Machine-learning estimates, not calculations

tetragonal NbGa3(001)/rhombohedral LiPb(01-12) by surrogate r2SCAN+rVV10 => work of interfacial separation 1.56 J m-2
hexagonal SrAg5(0001)/hexagonal MoN(11-20) by surrogate r2SCAN+rVV10 => work of interfacial separation 2.53 J m-2
cubic Cu3Au(110)/cubic BaF2(110) by surrogate r2SCAN+rVV10 (remark: this method failed a lab check: work of separation) => work of interfacial separation 0.55 J m-2
I4/mcm CoSn2(110) on P312 SrGeTeO6(11-20) by surrogate r2SCAN+rVV10 (remark: this method failed a lab check: work of separation) => work of interfacial separation 1.67 J m-2
tetragonal Pt2Si(101)/tetragonal CuAu(001) by surrogate r2SCAN+rVV10 => work of interfacial separation 3.21 J m-2
cubic PdAs2(111)/rhombohedral KErTe2(0001) by surrogate r2SCAN+rVV10 (remark: this method failed a lab check: work of separation) => work of interfacial separation 0.54 J m-2
I4/mmm TaNi2(001) on Fm-3m YP(100) by surrogate r2SCAN+rVV10 => work of interfacial separation 2.47 J m-2
cubic PtAl(100)/trigonal HfTe2(0001) by surrogate r2SCAN+rVV10 => work of interfacial separation 0.79 J m-2
Fd-3m LaRu2(100) on F-43m AlAs(110) by surrogate r2SCAN+rVV10 (remark: this method failed a lab check: work of separation) => work of interfacial separation 2.02 J m-2
orthorhombic Hf3AlN(021)/rhombohedral ScAlCO(10-11) by surrogate r2SCAN+rVV10 (remark: this method failed a lab check: work of separation) => work of interfacial separation 2.85 J m-2
cubic Al(111)/hexagonal Tm(10-11) by surrogate r2SCAN+rVV10 => work of interfacial separation 2.6 J m-2
tetragonal MnIr(112)/orthorhombic Ta3N5(001) by surrogate r2SCAN+rVV10 (remark: this method failed a lab check: work of separation) => work of interfacial separation 2.81 J m-2
cubic Al(100)/cubic Co2MnGa(100) by surrogate r2SCAN+rVV10 => work of interfacial separation 4.95 J m-2
tetragonal Pt3Ge(101)/cubic Al(110) by surrogate r2SCAN+rVV10 => work of interfacial separation 3.53 J m-2
rhombohedral LaAlO3(10-14)/cubic SrO(100) by surrogate r2SCAN+rVV10 => work of interfacial separation 0.85 J m-2
hexagonal Sc5Si3(0001)/rhombohedral Pt2Te3(0001) by surrogate r2SCAN+rVV10 => work of interfacial separation 1.78 J m-2
cubic Co2MnGe(110)/cubic GaAs(110) by surrogate r2SCAN+rVV10 (remark: this method failed a lab check: work of separation) => work of interfacial separation 2.21 J m-2
hexagonal Ru(0001)/cubic Ac(111) by surrogate r2SCAN+rVV10 => work of interfacial separation 3.32 J m-2
orthorhombic PdSi(101)/tetragonal AgAlS2(110) by surrogate r2SCAN+rVV10 (remark: this method failed a lab check: work of separation) => work of interfacial separation 1.05 J m-2
rhombohedral Sr2NI(0001)/tetragonal Ba3In2O6(001) by surrogate r2SCAN+rVV10 => work of interfacial separation 0.16 J m-2
hexagonal Re(10-10)/cubic NdTe(100) by surrogate r2SCAN+rVV10 => work of interfacial separation 2.47 J m-2
R-3m As(0001) on Fd-3m TiW(100) [bcc (100)] by surrogate r2SCAN+rVV10 => work of interfacial separation 3.09 J m-2
cubic YIr2(111)/hexagonal Ni3N(0001) by surrogate r2SCAN+rVV10 => work of interfacial separation 3.85 J m-2
Ag(001)/Zr-terminated SrZrO3(010) interface by surrogate r2SCAN+rVV10 (remark: this method failed a lab check: a work of adhesion's change between two substrates) => work of separation (WoS) 0.93 J m-2
tetragonal In(001)/cubic KMgF3(110) by surrogate r2SCAN+rVV10 (remark: this method failed a lab check: work of separation) => work of interfacial separation 0.32 J m-2
cubic HfC(100)/cubic TbHg(110) by surrogate r2SCAN+rVV10 => work of interfacial separation 2.09 J m-2
hexagonal Ru(10-10)/cubic Rh(100) by surrogate r2SCAN+rVV10 => work of interfacial separation 5.6 J m-2
orthorhombic ZrPtGe(001)/tetragonal NbIr(110) by surrogate r2SCAN+rVV10 => work of interfacial separation 4.08 J m-2
cubic K3AuO(100)/orthorhombic LaBO3(101) by surrogate r2SCAN+rVV10 => work of interfacial separation 0.69 J m-2
Rh(001)/Ta-terminated Ta2N(0001) interface by surrogate r2SCAN+rVV10 (remark: this method has passed no lab check, and failed one on pairs that react) => work of separation (WoS) 7.03 J m-2
Cr(110)/RuB2(110) interface by surrogate r2SCAN+rVV10 (remark: this method has passed no lab check, and failed one on pairs that react) => work of separation (WoS) 4.81 J m-2
I41md NbP(101) on Fm-3m NdTe(100) by surrogate r2SCAN+rVV10 => work of interfacial separation 2.02 J m-2